# Estimates from a network trained on simulations for possibly hypothetical materials

ZnSrSc2 in #225
functional: ML-r²SCAN
reflectivity (550 nm): 48.7 %

Li3GaN2 in P42/mbc
functional: ML-r²SCAN
E_ZPE: 79 meV per atom

PbTe(110)/ThOTe(001) interface
functional: ML-r2SCAN+rVV10
potential step due to the interface dipole: -0.16 eV

AlMnMg2Te4 in #82
functional: ML-r2SCAN+rVV10
F_vib(50 K): 27.2 meV per atom

AlAu3V in #2
functional: ML-r²SCAN
electronic density of states N(EF) with SO coupling: 0.377 per eV per atom

CsNaZn2F6 in #225, T = 300 K
functional: ML-r²SCAN
median lifetime of heat-carrying phonons: 4.2 ps

YTiCoIr in F-43m
functional: ML-r²SCAN
abs. cross section per particle volume (small sphere in water, 700–1350 nm): 4.93 μm²/μm³

BiBaCs in #189
functional: ML-r2SCAN+rVV10 and r2SCAN
wavenumber of the most intense infrared band: 76 cm^-1